Machine-learning estimates, not calculations

Compound  Theory  Remark  Work of separation [J/m²]
cubic YPd3(110)/ReO3-type ScF3(110)  estimated r²SCAN+rVV10  this method failed a lab check: work of separation  1.5
tetragonal Ta2Si(112)/3C-Ag(110)  estimated r²SCAN+rVV10  -  2.6
TiSi2(001) (Fddd)/cubic GaAs(111)B  estimated r²SCAN+rVV10  this method failed a lab check: work of separation  1.7
tetragonal ZnF2(101)/hexagonal InN(10-10)  estimated r²SCAN+rVV10  -  1.1
H-phase Ti2AlN(0001)/orthorhombic YAlO3(001)  estimated r²SCAN+rVV10  this method failed a lab check: work of separation  2.3
trigonal HfTe2(0001)/tetragonal TaP(001)  estimated r²SCAN+rVV10  -  1.9
hexagonal Ta5N6(0001)/orthorhombic PbCl2(001)  estimated r²SCAN+rVV10  this method failed a lab check: work of separation  1.6
α-V3S(110)/hexagonal TiB2(10-12)  estimated r²SCAN+rVV10  -  4.2
hexagonal Ta2AlC(0001)/cubic LaRh2(100)  estimated r²SCAN+rVV10  -  4.5
hexagonal NdGa2(10-11)/orthorhombic ZnSb(010)  estimated r²SCAN+rVV10  this method failed a lab check: work of separation  1.4
TiN(001) on GaN(11−20) (wurtzite type)  estimated r²SCAN+rVV10  this method failed its lab check  1.2
face-centered cubic Pt(111)/tetragonal Na2HgO2(110)  estimated r²SCAN+rVV10  this method failed a lab check: work of separation  1.3
Pm-3m ZrRh3(100) on Fm-3m ScSe(100)  estimated r²SCAN+rVV10  -  3
trigonal GeO2(10-10)/palmierite-type Ba3P2O8(0001)  estimated r²SCAN+rVV10  -  1
NaCl-type ThP(100)/cubic LaS(100)  estimated r²SCAN+rVV10  -  1.9
Pm-3m PrHg(110) on R-3m RbHoO2(0001)  estimated r²SCAN+rVV10  this method failed a lab check: work of separation  0.3